Surrogate-model predictions

Crystal; Theory; Remark; Result
Pm-3m NbIr3(111) on P63/mmc MoS2(0001); surrogate r²SCAN+rVV10; this method failed a lab check: work of separation; work per unit area to separate the interface into two free surfaces 1.66 J/m²
cubic YNiBi(100) on β-Li3Sb(100); surrogate r²SCAN+rVV10; -; work per unit area to separate the interface into two free surfaces 1.63 J/m²
B2 TbZn(100) on B2 ThTe(100); surrogate r²SCAN+rVV10; -; work per unit area to separate the interface into two free surfaces 2.51 J/m²
I-42d SiO2(101) on Fddd RuGa2(010); surrogate r²SCAN+rVV10; -; work per unit area to separate the interface into two free surfaces 2.41 J/m²
cubic TiRu(111) on orthorhombic ZnSiN2(010); surrogate r²SCAN+rVV10; this method failed a lab check: work of separation; work per unit area to separate the interface into two free surfaces 3.24 J/m²
P42/ncm AuBr(001) on I4/mmm Sr4P2O(001); surrogate r²SCAN+rVV10; -; work per unit area to separate the interface into two free surfaces 0.41 J/m²
tetragonal Ti4O5(101) on rhombohedral B6As(10-11); surrogate r²SCAN+rVV10; this method failed a lab check: work of separation; work per unit area to separate the interface into two free surfaces 3.46 J/m²
inverse perovskite Ti3InN(110) on 2H delafossite AgAlO2(10-10); surrogate r²SCAN+rVV10; this method failed a lab check: work of separation; work per unit area to separate the interface into two free surfaces 3.37 J/m²
orthorhombic PtSi(101) on α-BaCu2Se2(101); surrogate r²SCAN+rVV10; this method failed a lab check: work of separation; work per unit area to separate the interface into two free surfaces 1.5 J/m²
cubic Ir(110) on cubic ZnSe(110); surrogate r²SCAN+rVV10; this method failed a lab check: work of separation; work per unit area to separate the interface into two free surfaces 2.57 J/m²
B2 LiTl(100) on cubic AlP(110); surrogate r²SCAN+rVV10; this method failed a lab check: work of separation; work per unit area to separate the interface into two free surfaces 0.97 J/m²
trigonal MgCl2(0001) on cubic CsBr(110); surrogate r²SCAN+rVV10; -; work per unit area to separate the interface into two free surfaces 0.18 J/m²
tetragonal Mo3B2(110) on cubic TiN(100); surrogate r²SCAN+rVV10; -; work per unit area to separate the interface into two free surfaces 3.45 J/m²
face-centered cubic Pt(100) on cubic FeS2(100); surrogate r²SCAN+rVV10; this method failed a lab check: work of separation; work per unit area to separate the interface into two free surfaces 2.81 J/m²
rhombohedral AlF3(01-12) on monoclinic HfS3(001); surrogate r²SCAN+rVV10; -; work per unit area to separate the interface into two free surfaces 0.18 J/m²
tetragonal TaP(101) on tetragonal HfH2(112); surrogate r²SCAN+rVV10; -; work per unit area to separate the interface into two free surfaces 2.77 J/m²
Rh(001)/TaN(10−10) (tungsten carbide structure); surrogate r²SCAN+rVV10; this method has passed no lab check, and failed one on pairs that react; reversible work per unit area to separate the interface into two free surfaces 3.19 J/m²
orthorhombic Pd3Te2(010) on tetragonal ZrS(001); surrogate r²SCAN+rVV10; -; work per unit area to separate the interface into two free surfaces 0.92 J/m²
cubic ZnSe2(100) on cubic antiperovskite Na3OCl(100); surrogate r²SCAN+rVV10; -; work per unit area to separate the interface into two free surfaces 1.11 J/m²
hexagonal SrAg5(0001) on face-centered cubic Pt(100); surrogate r²SCAN+rVV10; -; work per unit area to separate the interface into two free surfaces 3.61 J/m²
post-perovskite CaPtO3(011) on monoclinic AlNbO4(110); surrogate r²SCAN+rVV10; -; work per unit area to separate the interface into two free surfaces 1.51 J/m²
tetragonal Pt2Si(101) on NaCl-type ThP(100); surrogate r²SCAN+rVV10; -; work per unit area to separate the interface into two free surfaces 2.29 J/m²
orthorhombic MoGe2(101) on cubic Ar(110); surrogate r²SCAN+rVV10; this method failed a lab check: work of separation; work per unit area to separate the interface into two free surfaces 0.17 J/m²
hexagonal MgB2(10-11) on cubic PbSe(110); surrogate r²SCAN+rVV10; this method failed a lab check: work of separation; work per unit area to separate the interface into two free surfaces 1.32 J/m²